Estimates, from a fitted model

# ML-estimated band gap E_g [eV]; ML-estimated formation energy [eV/atom]
Li2TiWO6 = 3.46 -2.64
Cu2.07Zn1.0282Sr0.0318Ge0.86Si0.1Se4 (No. 82) = 1.48 -0.47
BaSr(CrO4)2 = 2.63 -2.48
GaAs0.83Sb0.17 (No. 216) = 1.00 -0.36
Rb2SnBr5.48I0.52 = 2.28 -1.39
LaNiBi = 0.10 -0.80
Mn0.9Zn0.1Ga2Se4 = 2.53 -0.79
Gd2Cr2GeH2O12 = 2.78 -2.25